Estimated by a model fitted to DFT

crystal & theory & remark & work of separation W$_{sep}$ [J m⁻²] \\
\hline
film of RbH(100) on In$_{2}$Ge$_{2}$O$_{7}$(010) & surrogate r²SCAN+rVV10 & - & 1.47 \\
film of Ti$_{3}$AlC(100) on Cu$_{15}$Si$_{4}$(100) & surrogate r²SCAN+rVV10 & - & 3.16 \\
film of Na$_{3}$P(10$\bar{1}$0) on Na$_{2}$O(111) & surrogate r²SCAN+rVV10 & - & 0.36 \\
film of TaRu(110) on BAsO$_{4}$(100) & surrogate r²SCAN+rVV10 & this method failed a lab check: work of separation & 3.28 \\
Pm-3m ZrRh3(100) on P6/mmm SrPd5(0001) & surrogate r²SCAN+rVV10 & - & 4.43 \\
film of MoSi$_{2}$(001) on BaSnO$_{3}$(100) & surrogate r²SCAN+rVV10 & this method failed a lab check: work of separation & 2.3 \\
film of Pt(111) on Lu(10$\bar{1}$1) & surrogate r²SCAN+rVV10 & - & 5.62 \\
NiAl(110) deposited on In$_{2}$O$_{3}$(110) (bixbyite structure) & surrogate r²SCAN+rVV10 & this method failed a lab check: a work of adhesion's change between two substrates & 1.93 \\
film of Cu$_{2}$ZnGeSe$_{4}$(001) on SiS$_{2}$(010) & surrogate r²SCAN+rVV10 & - & 0.39 \\
film of Nb(110) on Pt$_{2}$Si(101) & surrogate r²SCAN+rVV10 & - & 3.84 \\
film of ZnAl$_{2}$S$_{4}$(110) on Ge(110) & surrogate r²SCAN+rVV10 & - & 0.89 \\
film of NdSe(100) on NbAu$_{2}$(10$\bar{1}$1) & surrogate r²SCAN+rVV10 & - & 2.04 \\
film of ZrTe$_{2}$(0001) on TaSi$_{2}$(0001) & surrogate r²SCAN+rVV10 & - & 0.9 \\
film of YGa$_{2}$(0001) on Sr(0001) & surrogate r²SCAN+rVV10 & - & 2.19 \\
film of Cu$_{2}$SiS$_{3}$(010) on TiO$_{2}$(101) (I4$_{1}$/amd) & surrogate r²SCAN+rVV10 & - & 1.29 \\
Pm-3m PdCu3(100) on Cmcm CrB(010) & surrogate r²SCAN+rVV10 & - & 3.69 \\